Predictions of a model fitted to DFT for real and hypothetical materials (not first-principles results).

When the Cu(001)/PbO(001) interface is calculated with ML-r2SCAN+rVV10 (remark: this method failed a lab check), the reversible work per unit area to separate the interface into two free surfaces is 0.7 J/m².
We ran ML-r2SCAN+rVV10 on the CuAu(101)/BiOCl(001) interface (remark: this method failed a lab check) and found that its reversible work per unit area to separate the interface into two free surfaces is 0.4 J/m².
When the RuAl(110)/Sr-terminated SrVO₃(001) interface is calculated with ML-r2SCAN+rVV10 (remark: this method failed a lab check), the reversible work per unit area to separate the interface into two free surfaces is 1.1 J/m².
We ran ML-r2SCAN+rVV10 on Zn(0001) on YTaO4(010) (M′-fergusonite structure) (remark: this method failed a lab check) and found that its reversible work per unit area to separate the interface into two free surfaces is 0.4 J/m².
When the Bi(0001)/Sr-terminated SrZrO₃(101) interface is calculated with ML-r2SCAN+rVV10 (remark: this method failed a lab check), the reversible work per unit area to separate the interface into two free surfaces is 0.4 J/m².
We ran ML-r2SCAN+rVV10 on the Al(001)/MoB₂(101̄4) interface (remark: this method failed a lab check) and found that its reversible work per unit area to separate the interface into two free surfaces is 2.9 J/m².
When the Al₃Sc(111)/HfC(110) interface is calculated with ML-r2SCAN+rVV10 (remark: this method failed a lab check), the reversible work per unit area to separate the interface into two free surfaces is 3.9 J/m².
When the Ce(001)/Al-terminated Ti₂AlC(0001) interface is calculated with ML-r2SCAN+rVV10 (remark: this method failed a lab check), the reversible work per unit area to separate the interface into two free surfaces is 2.6 J/m².
We ran ML-r2SCAN+rVV10 on the Ag(111)/PbWO₄(001) interface (remark: this method failed a lab check) and found that its reversible work per unit area to separate the interface into two free surfaces is 0.5 J/m².
We ran ML-r2SCAN+rVV10 on the Pd(001)/Si-terminated CoSi(111) interface (remark: this method failed a lab check) and found that its reversible work per unit area to separate the interface into two free surfaces is 4.0 J/m².
We ran ML-r2SCAN+rVV10 on the Ta(110)/SnO₂(101) interface (remark: this method failed a lab check) and found that its reversible work per unit area to separate the interface into two free surfaces is 4.6 J/m².
When the K(110)/Li-terminated LiAlO₂(101) interface is calculated with ML-r2SCAN+rVV10 (remark: this method failed a lab check), the reversible work per unit area to separate the interface into two free surfaces is 0.4 J/m².
When the Fe(110)/MoB(110) interface is calculated with ML-r2SCAN+rVV10 (remark: this method failed a lab check), the reversible work per unit area to separate the interface into two free surfaces is 4.4 J/m².
We ran ML-r2SCAN+rVV10 on the Ag(111)/SnO₂(100) interface (remark: this method failed a lab check) and found that its reversible work per unit area to separate the interface into two free surfaces is 0.9 J/m².
When the Mo(110)/C49-structured TiSi₂(001) interface is calculated with ML-r2SCAN+rVV10 (remark: this method failed a lab check), the reversible work per unit area to separate the interface into two free surfaces is 4.5 J/m².
When the W(110)/NbB(010) interface is calculated with ML-r2SCAN+rVV10 (remark: this method failed a lab check), the reversible work per unit area to separate the interface into two free surfaces is 5.1 J/m².